Neural-network predictions for materials that may not exist (not calculations):

When Mn2IrSi (F-43m) is calculated with ML-DFT (r2SCAN), the permittivity at 633 nm (ε1) is 8.9.
We ran ML-r2SCAN+U shifted to the HSE06 gap on NiMn2Ti3(VO4)6 (R3) and found that its efficiency of an ideal solar cell 0.5 μm thick by direct absorption is 6.9 %.
We ran ML-DFT (r2SCAN) on Tl3BTe3 (P2_1/m) and found that its volume is 33.5 Å³/atom.
We ran ML-DFT (r2SCAN) on ScNi6Pt2 (C2/m) and found that its spin polarisation of current is 34 %.
When TaCoGa5 (P4/mmm) is calculated with ML-DFT (r2SCAN), the interband ε2 (1.5 eV) is 20.8.
When Ti2Mn3MoSe14 (C2/c) is calculated with ML-GW (G0W0@r2SCAN), the predicted band gap with spin-orbit coupling is 0.31 eV.
We ran ML-DFT (r2SCAN) on MnIrAsO6 (P-31c) and found that its mean field temperature is 478 K.
We ran ML-r2SCAN with HSE06's shift on Hf–Zr–O glass (29 at.% Hf, 4.3 at.% Zr and 66.7 at.% O) (remark: a learned potential made the glass; this method failed a lab check) and found that its refractive index at 633 nm is 2.112.
When La5BiS4 (C2/m) is calculated with ML-DFT (r2SCAN), the elastic constant (C12) is 42 GPa.
When CaInO2 (P-1) is calculated with ML-DFT (r2SCAN), the volume is 15.2 Å³/atom.
When ZrC (Pnma) is calculated with ML-DFT (r2SCAN), the longitudinal sound speed is 8.18 km/s.
When Sc4RuCu2 (R-3m) is calculated with ML-DFT (r2SCAN), the lowest plasmon is 12.7 eV.